Predictions of a model fitted to DFT for known or invented materials.

Calculations on P21/c Pb2O3(100) on Pnma SrIn2O4(001), fit 3 with ML-r2SCAN+rVV10 with HSE06 band edges yield a valence offset (film less substrate) of 0.78 eV.